Machine-learning estimates, not calculations

{"formula": "hexagonal ZnO", "sg": "P6_3mc", "case": "cobalt hopping between interstitial positions, wurtzite, charge state +1", "xc": "ML-estimated DFT-r2SCAN", "migration barrier [eV]": 0.69}
{"formula": "cubic GaAs", "case": "phosphorus–sulfur complex (P(As)–S(As))", "xc": "surrogate DFT-HSE06", "binding energy ((P(As)–S(As))^+ formed from P(As)^0 + S(As)^+, energy cost of separating the pair) [eV]": -0.01}
{"formula": "h-BN", "case": "Zn on B's site next to a vacancy of N", "xc": "surrogate DFT-HSE06", "remark": "shallow levels aren't counted", "(+/0) donor level above the valence band [eV]": 0.64}
{"formula": "argutite (GeO2)", "case": "silicon–tellurium complex (Si(Ge)–Te(O))", "xc": "ML-DFT-HSE06", "binding energy ((Si(Ge)–Te(O))^4+ formed from Si(Ge)^0 + Te(O)^4+, energy cost of separating the pair) [eV]": 0.48}
{"formula": "bixbyite In2O3", "sg": "Ia-3", "case": "aluminum–carbon complex (Al(In)–C(In))", "xc": "ML-predicted DFT-HSE06", "binding energy (Fermi energy at mid-gap, energy cost of separating the pair) [eV]": 0.4}
{"formula": "rock-salt MgO", "case": "lithium–sulfur complex (Li(Mg)–S(O))", "xc": "ML-predicted DFT-HSE06", "binding energy (neutral defects, energy cost of separating the pair) [eV]": 1.33}
{"formula": "cubic C", "sg": "Fd-3m", "case": "sulfur–tellurium complex (S(C)–Te(C))", "xc": "surrogate DFT-HSE06", "binding energy ((S(C)–Te(C))^2+ formed from S(C)^+ + Te(C)^+, energy cost of separating the pair) [eV]": 0.65}
{"formula": "Si", "sg": "Fd-3m", "case": "Hf migration by the vacancy mechanism, diamond-cubic, on Si's site, paired with a vacancy of Si, charge +1", "xc": "ML-DFT-r2SCAN", "migration barrier [eV]": 2.53}
{"formula": "monoclinic HfO2", "sg": "P21/c", "case": "La on Hf's site next to interstitial N", "xc": "estimated DFT-HSE06", "remark": "shallow levels aren't counted", "(+/0) donor level above the valence band [eV]": 2.13}
{"formula": "cubic BAs", "sg": "F-43m", "case": "Be on B's site next to N on As's site", "xc": "ML-predicted DFT-HSE06", "binding energy (Fermi energy at the conduction band edge, energy cost of separating the pair) [eV]": 0.79}
{"formula": "tungstenite (WS2)", "sg": "P6_3/mmc", "case": "nickel–phosphorus complex (Ni(W)–P(W))", "xc": "ML-predicted DFT-HSE06", "binding energy (Fermi energy at mid-gap, energy cost of separating the pair) [eV]": -0.1}
{"formula": "zircon-type HfSiO4", "case": "fluorine–zinc complex (F(O)–Zn(Si))", "xc": "ML-DFT-HSE06", "binding energy (neutral defects, energy cost of separating the pair) [eV]": 6.37}
{"formula": "α-quartz SiO2", "sg": "P3_221", "case": "yttrium–zirconium complex (Y(Si)–Zr(Si))", "xc": "ML-predicted DFT-HSE06", "binding energy (Fermi energy at mid-gap, energy cost of separating the pair) [eV]": -0.08}
{"formula": "monoclinic ZrO2", "sg": "P21/c", "case": "Ni on Zr's site next to Sr on Zr's site", "xc": "ML-DFT-HSE06", "remark": "shallow levels aren't counted", "(2-/3-) triple acceptor level above the valence band [eV]": 2.21}
{"formula": "wurtzite AlN", "sg": "P63mc", "case": "O on N's site next to interstitial Li", "xc": "surrogate DFT-HSE06", "remark": "shallow levels aren't counted", "(2+/0) transition level above the valence band [eV]": 4.1}
{"formula": "ZnSe", "sg": "F-43m", "case": "Pt migration by the interstitial mechanism, zinc-blende, charge +1", "xc": "ML-DFT-r2SCAN", "migration barrier [eV]": 0.38}